Surrogate-model predictions

Crystal & Symmetry & System & Method & Result \\
\hline
wurtzite AlN & P6₃mc, #186 & tin-hafnium pair (SnAl–HfAl) & ML-estimated HSE06 & pairing energy (energy released on pairing) for EF at the CBM 1.27 eV \\
diamond cubic Si & - & calcium-arsenic pair (CaSi–AsSi) & estimated HSE06 & pairing energy (energy released on pairing) for EF at the VBM 0.68 eV \\